Neural-network predictions for materials that may not exist (not first-principles results):

[ML-DFT (r2SCAN)] Na2HfOS2 (space group P2_1/c): vibrational free energy (1000 K) = -334 meV/atom